Estimates for ideal, clean interfaces

## tetragonal WSi2(001) on an orthorhombic CaBr2(110) substrate
surrogate r2SCAN+rVV10 results
remark: this method failed a lab check: work of separation
W_sep: 0.35 J/m²

## orthorhombic SrSn(111) on a tetragonal NbAs(101) substrate
surrogate r2SCAN+rVV10 results
W_sep: 1.98 J/m²

## hexagonal Pt2Si3(0001) on an orthorhombic PtSi(011) substrate
surrogate r2SCAN+rVV10 results
W_sep: 2.44 J/m²

## cubic NdPt2(110) on a tetragonal TiAl3(001) substrate
surrogate r2SCAN+rVV10 results
W_sep: 3.71 J/m²

## cubic PdGa(100) on a tetragonal Mo3B2(100) substrate
surrogate r2SCAN+rVV10 results
W_sep: 3.24 J/m²

## P21/c MoO2(100) on P42/mnm MgF2(110)
surrogate r2SCAN+rVV10 results
remark: this method failed a lab check: work of separation
W_sep: 1.38 J/m²

## Cmcm Pd3Te2(010) on Fm-3m Al(100)
surrogate r2SCAN+rVV10 results
W_sep: 2.59 J/m²

## P-6m2 TaN(10-11) on P6/mmm TaB2(0001)
surrogate r2SCAN+rVV10 results
W_sep: 4.92 J/m²

## Cmcm YSi(111) on Fm-3m CdF2(110)
surrogate r2SCAN+rVV10 results
remark: this method failed a lab check: work of separation
W_sep: 2.1 J/m²

## trigonal Sb2Te(0001) on a tetragonal Nb5Ge3(211) substrate
surrogate r2SCAN+rVV10 results
W_sep: 2.09 J/m²

## hexagonal Ru(0001) on a tetragonal SmSF(001) substrate
surrogate r2SCAN+rVV10 results
remark: this method failed a lab check: work of separation
W_sep: 1.95 J/m²

## tetragonal Sn(110) on an orthorhombic RuSb2(110) substrate
surrogate r2SCAN+rVV10 results
remark: this method failed a lab check: work of separation
W_sep: 1.33 J/m²